Crystal  Space group  Case  Method  Remark  Result
BaBi2Ga4O10  P21/c  Cl on O's site  ML-DD-RSH-CAM  further charges may be stable  (0/+1) donor level above the valence band 4.54 eV
film of WS₂ (0001) [P6₃/mmc] on Te (101̄0) [P3₁21]  -  -  ML-r2SCAN+rVV10 with HSE06 band edges  -  valence-band edge of WS₂ above that of Te -0.72 eV
Ca₄FeGa₆La₂Pt₉  P3̄m1  -  ML-DFT (r2SCAN)  -  E_form -0.94 eV atom⁻¹
a-Te₀.₈₄Sb₀.₁₅As₀.₀₁  -  -  an ML model of a learned potential  -  volumetric mass density 6.04 g cm⁻³